orthorhombic Ag3PTe4 in Pmn21, P_i | ML-HSE06 (remark: further charges may be stable) | charge-state transition level (0/+1) referenced to the VBM: 0.29 eV
cubic CaHg3Se4 in P-43m, Hg_i | ML-r2SCAN+rVV10 with HSE06 band edges (remark: further charges may be stable) | charge-state transition level (0/+1) referenced to the VBM: 0.88 eV
monoclinic AgMgBSe3 in Cm, V_Ag | ML-DD-RSH-CAM (remark: further charges may be stable) | charge-state transition level (0/+1) referenced to the VBM: 0.07 eV
Bi2Te3 in C2/m, I on Te's site | ML-r2SCAN+rVV10 with HSE06 band edges (remark: further charges may be stable) | charge-state transition level (0/+1) referenced to the VBM: 0.56 eV
monoclinic LiBi2VO6 in Cc, Al_V | ML-HSE06 (remark: further charges may be stable) | charge-state transition level (0/+1) referenced to the VBM: 0.75 eV
monoclinic MgSr7S8 in Cm, Sr_i | ML-r2SCAN with HSE06 band edges (remark: further charges may be stable) | charge-state transition level (0/+1) referenced to the VBM: 3.49 eV
orthorhombic BaP10 in Cmc21, Cu_P | ML-HSE06 (remark: further charges may be stable) | charge-state transition level (0/+1) referenced to the VBM: 0.42 eV
monoclinic C9H14ClN3O3 in P21, V_Cl | ML-r2SCAN+rVV10 with HSE06 band edges (remark: further charges may be stable) | charge-state transition level (0/+1) referenced to the VBM: 2.90 eV
cubic BaTe in Fm-3m, La_Ba | ML-HSE06 (remark: further charges may be stable) | charge-state transition level (0/+1) referenced to the VBM: 2.32 eV
monoclinic AgTaO3 in Cm, Ta_i | ML-DD-RSH-CAM (remark: further charges may be stable) | charge-state transition level (0/+1) referenced to the VBM: 3.59 eV
monoclinic LaNbO4 in C2/c, Nb_La | ML-DD-RSH-CAM (remark: further charges may be stable) | charge-state transition level (0/+1) referenced to the VBM: 4.59 eV
orthorhombic Rb2RuO4 in Pnma, I_O | ML-HSE06 (remark: further charges may be stable) | charge-state transition level (0/+1) referenced to the VBM: 1.13 eV
tetragonal Ag2CdSiTe4 in I-42m, Sm_Cd | ML-DD-RSH-CAM (remark: further charges may be stable; 4f levels left out) | charge-state transition level (0/+1) referenced to the VBM: 1.24 eV
orthorhombic Ra4SnSiS8 in Pmc21, S_Sn | ML-r2SCAN+rVV10 with HSE06 band edges (remark: further charges may be stable) | charge-state transition level (0/+1) referenced to the VBM: 0.99 eV
tetragonal LaPS4 in I41/acd, Mn_La | ML-HSE06 (remark: further charges may be stable) | charge-state transition level (0/+1) referenced to the VBM: 0.19 eV
LiMn2AgSn2S8 in P-1, S on Ag's site | ML-r2SCAN+rVV10 with HSE06 band edges (remark: further charges may be stable) | charge-state transition level (0/+1) referenced to the VBM: 0.72 eV
tetragonal Ba9Sr2Si4O19 in I4mm, H_i | ML-r2SCAN with HSE06 band edges (remark: further charges may be stable) | charge-state transition level (0/+1) referenced to the VBM: 3.48 eV
monoclinic LiNd2OsO6 in P21/c, Cu_O | ML-HSE06 (remark: further charges may be stable; 4f levels left out) | charge-state transition level (0/+1) referenced to the VBM: 1.54 eV
tetragonal Cu2MgO4 in I41/a, H_i | ML-r2SCAN with HSE06 band edges (remark: further charges may be stable) | charge-state transition level (0/+1) referenced to the VBM: 1.92 eV
orthorhombic HgCd2Te3 in Cmc21, Te_Hg | ML-r2SCAN+rVV10 with HSE06 band edges (remark: further charges may be stable) | charge-state transition level (0/+1) referenced to the VBM: 0.25 eV
rhombohedral Pb2ZrGeO6 in R3m, F_O | ML-r2SCAN with HSE06 band edges (remark: further charges may be stable) | charge-state transition level (0/+1) referenced to the VBM: 3.76 eV
rhombohedral NaDyTe2 in R-3m, V_Te | ML-DD-RSH-CAM (remark: further charges may be stable; 4f levels left out) | charge-state transition level (0/+1) referenced to the VBM: 1.91 eV
monoclinic SrB12H12 in C2/c, V_H | ML-r2SCAN with HSE06 band edges (remark: further charges may be stable) | charge-state transition level (0/+1) referenced to the VBM: 2.74 eV
tetragonal LiZnCsSiSe4 in I-4, Ni_Li | ML-HSE06 (remark: further charges may be stable) | charge-state transition level (0/+1) referenced to the VBM: 1.45 eV
InPO4 in Cmcm, interstitial O | ML-HSE06 (remark: further charges may be stable) | charge-state transition level (0/+1) referenced to the VBM: 1.27 eV
Sr2CaAlWN5 in P1, As on N's site | ML-r2SCAN with HSE06 band edges (remark: further charges may be stable) | charge-state transition level (0/+1) referenced to the VBM: 0.74 eV
monoclinic SnHf(PO4)2 in C2/m, Nb_Hf | ML-r2SCAN with HSE06 band edges (remark: further charges may be stable) | charge-state transition level (0/+1) referenced to the VBM: 2.63 eV
cubic Hg3MgS4 in P-43m, Nb_Hg | ML-DD-RSH-CAM (remark: further charges may be stable) | charge-state transition level (0/+1) referenced to the VBM: 1.79 eV
orthorhombic CaHf2O5 in Cmcm, O_i | ML-HSE06 (remark: further charges may be stable) | charge-state transition level (0/+1) referenced to the VBM: 0.72 eV
monoclinic K3BAs2 in C2/c, Fe_B | ML-DD-RSH-CAM (remark: further charges may be stable) | charge-state transition level (0/+1) referenced to the VBM: 0.29 eV
arsenopyrite-type RhSb2, H_i | ML-HSE06 (remark: further charges may be stable) | charge-state transition level (0/+1) referenced to the VBM: 0.14 eV
tetragonal Na2SbAs4P in I-4, P_Sb | ML-DD-RSH-CAM (remark: further charges may be stable) | charge-state transition level (0/+1) referenced to the VBM: 0.05 eV